Estimated by a model fitted to DFT

| formula | method | remark | work of separation W_sep [J/m2] |
|---|---|---|---|
| ScAlN2 (100) (Pmc21) [wurtzite (11-20)]/SrSb2O6 (10-11) (P-31m) interface | ML-r2SCAN+rVV10 | - | 1.61 |
| Ta2GaC (0001) (P63/mmc)/SnSe (100) (Pnma) interface | ML-r2SCAN+rVV10 | this method failed a lab check: work of separation | 2.3 |
| VIr3 (111) (Pm-3m)/Si2N2O (110) (Cmc21) interface | ML-r2SCAN+rVV10 | this method failed a lab check: work of separation | 2.61 |
| C2/c Cu6Sn5(001) on Pm-3m ErMg(110) | ML-r2SCAN+rVV10 | - | 2.59 |
| Pm (0001) (P63/mmc)/FeGa3 (101) (P42/mnm) interface | ML-r2SCAN+rVV10 | this method failed a lab check: work of separation | 3.03 |
| ThTe (110) (Pm-3m)/LaTe (100) (Fm-3m) interface | ML-r2SCAN+rVV10 | - | 0.94 |
| Ta (110) (Im-3m)/CaSnF6 (01-12) (R-3) interface | ML-r2SCAN+rVV10 | this method failed a lab check: work of separation | 1.59 |
| ThO2 (110) (Fm-3m)/BaSnO3 (110) (Pm-3m) interface | ML-r2SCAN+rVV10 | - | 1.52 |
| Im-3m Ta(110) on P21/c SrNb2O6(010) | ML-r2SCAN+rVV10 | this method failed a lab check: work of separation | 2.17 |
| BaPd (111) (Cmcm)/PdCoO2 (01-12) (R-3m) interface | ML-r2SCAN+rVV10 | - | 1.67 |
| Na (110)/Si2N2O (110) (sinoite type) interface | ML-r2SCAN+rVV10 | this method failed its lab check | 1.54 |
| Pm-3m ThTe(110) on R-3m TlBiS2(10-11) | ML-r2SCAN+rVV10 | this method failed a lab check: work of separation | 1.31 |